Surrogate-model predictions

ML-r²SCAN+rVV10 gives Ag3PS4(100) with a Nb(110) overlayer (remark: this method failed a lab check: work of separation) an ideal work of separation of 2.83 J/m². ML-r²SCAN+rVV10 gives BiI3(01-12) with a LaPt2(110) overlayer (remark: this method failed a lab check: work of separation) an ideal work of separation of 1.83 J/m². ML-r²SCAN+rVV10 gives Cu2GeTe3(010) with a NbP(101) overlayer an ideal work of separation of 1.91 J/m². ML-r²SCAN+rVV10 predicts that PbZrO3(001) with a ThRh3(100) overlayer (remark: this method failed a lab check: work of separation) has an ideal work of separation of 2.46 J/m². ML-r²SCAN+rVV10 predicts that Ca2AsI(0001) with a GaP(111)A overlayer has an ideal work of separation of 0.6 J/m². ML-r²SCAN+rVV10 predicts that Au(100) with a CoGe(110) overlayer has an ideal work of separation of 2.56 J/m². ML-r²SCAN+rVV10 gives Cu3NbS4(100) with a NdPt2(100) overlayer (remark: this method failed a lab check: work of separation) an ideal work of separation of 1.85 J/m². ML-r²SCAN+rVV10 predicts that Nb3Au(100) with an Al(111) overlayer has an ideal work of separation of 3.42 J/m². ML-r²SCAN+rVV10 predicts that Sr2GeSe4(010) with a KI(100) overlayer has an ideal work of separation of 0.3 J/m². ML-r²SCAN+rVV10 gives NiSi2(111) with an YH2(111) overlayer an ideal work of separation of 2.68 J/m². ML-r²SCAN+rVV10 predicts that LaZn(111) with a Co2Si(001) overlayer has an ideal work of separation of 3.05 J/m². ML-r²SCAN+rVV10 gives TaNi3(010) with a PdCu3(111) overlayer an ideal work of separation of 3.94 J/m². ML-r²SCAN+rVV10 gives TiAl(101) on IrO2(110) (rutile structure) (remark: this method has passed no lab check, and failed one on pairs that react) an ideal work of separation of 4.64 J/m². ML-r²SCAN+rVV10 predicts that SrSi6N8(010) with a CuAl(10-1) overlayer (remark: this method failed a lab check: work of separation) has an ideal work of separation of 2.3 J/m². ML-r²SCAN+rVV10 gives P63/mcm Zr5Al3C(10-10) on P63/mmc Hf(10-11) an ideal work of separation of 3.38 J/m². ML-r²SCAN+rVV10 predicts that ZrCl2(0001) with a NiTe2(0001) overlayer (remark: this method failed a lab check: work of separation) has an ideal work of separation of 0.26 J/m².